Estimates for ideal, clean interfaces

{"formula": "Fm-3m KH(110) on P63/mmc InGaO3(11-20)", "xc": "ML-predicted r2SCAN+rVV10", "ideal work of separation [J m⁻²]": 1.41}
{"formula": "V3Si(111) [Pm-3n]/WC(11-20) [P-6m2] interface", "xc": "ML-predicted r2SCAN+rVV10", "ideal work of separation [J m⁻²]": 4.95}
{"formula": "NdTe(100) [Fm-3m]/HgCdTe2(001) [P-4m2] [zincblende (100)] interface", "xc": "ML-predicted r2SCAN+rVV10", "remark": "this method failed a lab check: work of separation", "ideal work of separation [J m⁻²]": 0.86}
{"formula": "Ta4N5(100) [I4/m]/Nb4O5(101) [P4_2/nmc] interface", "xc": "ML-predicted r2SCAN+rVV10", "ideal work of separation [J m⁻²]": 2.97}
{"formula": "LuS(100) [Fm-3m]/Ba3TiS5(001) [I4/mcm] interface", "xc": "ML-predicted r2SCAN+rVV10", "remark": "this method failed a lab check: work of separation", "ideal work of separation [J m⁻²]": 0.73}
{"formula": "Cd(10-10) [P6_3/mmc]/TiAl3(112) [I4/mmm] interface", "xc": "ML-predicted r2SCAN+rVV10", "ideal work of separation [J m⁻²]": 1.81}
{"formula": "Sc(0001) on BaWO4(001) (scheelite structure)", "xc": "ML-predicted r2SCAN+rVV10", "remark": "this method failed a lab check: a work of adhesion's change between two substrates", "ideal work of separation [J m⁻²]": 1.94}
{"formula": "TiC(100) [Fm-3m]/BaSiF6(11-20) [R-3m] interface", "xc": "ML-predicted r2SCAN+rVV10", "remark": "this method failed a lab check: work of separation", "ideal work of separation [J m⁻²]": 0.4}
{"formula": "Sr(10-10) [P6_3/mmc]/Dy(10-10) [P6_3/mmc] interface", "xc": "ML-predicted r2SCAN+rVV10", "ideal work of separation [J m⁻²]": 1.17}
{"formula": "BaF2(110) [Fm-3m]/GeTe(110) [Fm-3m] interface", "xc": "ML-predicted r2SCAN+rVV10", "ideal work of separation [J m⁻²]": 0.28}
{"formula": "Hf3Si2(110) [P4/mbm]/TiSb2(110) [I4/mcm] interface", "xc": "ML-predicted r2SCAN+rVV10", "ideal work of separation [J m⁻²]": 3.07}
{"formula": "Pnma ZrPtGe(100) on P-43m Cu3VSe4(100)", "xc": "ML-predicted r2SCAN+rVV10", "remark": "this method failed a lab check: work of separation", "ideal work of separation [J m⁻²]": 2.56}
{"formula": "Fm-3m Th(111) on Pnma CaH2(001)", "xc": "ML-predicted r2SCAN+rVV10", "remark": "this method failed a lab check: work of separation", "ideal work of separation [J m⁻²]": 1.4}
{"formula": "TiSi(210) [Pnma]/Cu(100) [Fm-3m] interface", "xc": "ML-predicted r2SCAN+rVV10", "ideal work of separation [J m⁻²]": 3.15}
{"formula": "Mo2N(100) [I4_1/amd]/YSi(010) [Cmcm] interface", "xc": "ML-predicted r2SCAN+rVV10", "ideal work of separation [J m⁻²]": 2.26}
{"formula": "Al(100) [Fm-3m]/Ag(111) [Fm-3m] interface", "xc": "ML-predicted r2SCAN+rVV10", "ideal work of separation [J m⁻²]": 2.08}
{"formula": "ZrTe(10-10) [P-6m2]/CaAl4O7(110) [C2/c] interface", "xc": "ML-predicted r2SCAN+rVV10", "remark": "this method failed a lab check: work of separation", "ideal work of separation [J m⁻²]": 0.55}
{"formula": "Fm-3m Rh(111) on C2/m ZnV2O6(001)", "xc": "ML-predicted r2SCAN+rVV10", "remark": "this method failed a lab check: work of separation", "ideal work of separation [J m⁻²]": 1.31}
{"formula": "Ag(001) on Mg-ended MgB2(0001) (aluminium diboride structure)", "xc": "ML-predicted r2SCAN+rVV10", "remark": "this method has passed no lab check, and failed one on pairs that react", "ideal work of separation [J m⁻²]": 2.29}
{"formula": "TiAl3(101) [I4/mmm]/CuPN2(110) [I-42d] interface", "xc": "ML-predicted r2SCAN+rVV10", "remark": "this method failed a lab check: work of separation", "ideal work of separation [J m⁻²]": 2.84}
{"formula": "Fe3Si(110) [Fm-3m]/PrScO3(001) [Pnma] interface", "xc": "ML-predicted r2SCAN+rVV10", "remark": "this method failed a lab check: work of separation", "ideal work of separation [J m⁻²]": 1.9}
{"formula": "I4/mmm In(110) on P63/mmc Cd(10-11)", "xc": "ML-predicted r2SCAN+rVV10", "ideal work of separation [J m⁻²]": 1.12}
{"formula": "Pt(100) [Fm-3m]/Mo5Ge3(100) [I4/mcm] interface", "xc": "ML-predicted r2SCAN+rVV10", "ideal work of separation [J m⁻²]": 3.78}
{"formula": "LuRh2(111) [Fd-3m]/ThRh3(111) [Pm-3m] interface", "xc": "ML-predicted r2SCAN+rVV10", "ideal work of separation [J m⁻²]": 3.71}